Estimated by a model fitted to DFT

{"formula": "α-Al2O3", "case": "La on Al's site next to Na on Al's site", "xc": "ML-estimated HSE06", "binding energy (positive if they attract) (La_Al(+1) + Na_Al(0) → La_Al–Na_Al(+1)) [eV]": 1.2}